- interface between crystalline Nb3VN4 and a-HfO2, interfacial oxygen 4.5 nm⁻²: ML-r2SCAN (remark: a learned potential made the glass) work of separation with slabs frozen at the interface geometry 4.06 J/m^2